Properties predicted by machine learning for real and hypothetical materials (not calculations):

ML-r²SCAN gives Sr6CaTi(BO3)6 (R-3) a mean linear thermal expansion at 300 K of 12.0 ppm/K.
ML-r2SCAN, quasi-harmonic to first order gives Sr6Yb2Al4O15 (C2, no. 5) a mean linear thermal expansion at 300 K by r2SCAN of 9.1 10⁻⁶/K.
ML-r²SCAN predicts that Ba2NiO3 (C2/c, no. 15) has a mean linear thermal expansion at 300 K of 14.3 ppm/K.
ML-r2SCAN+rVV10, quasi-harmonic to first order predicts that VGaSe (R-3m) has a mean linear thermal expansion at 300 K by r2SCAN of 13.3 10⁻⁶/K.
ML-r2SCAN, quasi-harmonic to first order predicts that LaScGe2O7 (C2/m, no. 12) has a mean linear thermal expansion at 300 K by r2SCAN of 3.5 10⁻⁶/K.
ML-r²SCAN gives ScBe3Ge3PN6 (Fm-3m, no. 225) a mean linear thermal expansion at 300 K of 6.3 ppm/K.
ML-r²SCAN predicts that Mn6Co6P2PtRh (Pmmn) has a mean linear thermal expansion at 300 K of 11.5 ppm/K.
ML-r2SCAN, quasi-harmonic to first order gives SnOAs (P4/mmm) a mean linear thermal expansion at 300 K by r2SCAN of 16.8 10⁻⁶/K.
ML-r2SCAN, quasi-harmonic to first order predicts that Y2InTe4 (Fd-3m, no. 227) has a mean linear thermal expansion at 300 K by r2SCAN of 12.0 10⁻⁶/K.
ML-r2SCAN, quasi-harmonic to first order predicts that Al3CuSiB3 (Cmcm, no. 63) has a mean linear thermal expansion at 300 K by r2SCAN of 10.1 10⁻⁶/K.
ML-r2SCAN, quasi-harmonic to first order gives Li3Ti4SbO12 (R3, no. 146) a mean linear thermal expansion at 300 K by r2SCAN of 10.5 10⁻⁶/K.
ML-r²SCAN predicts that LaAl2Pd (Cmcm) has a mean linear thermal expansion at 300 K of 11.3 ppm/K.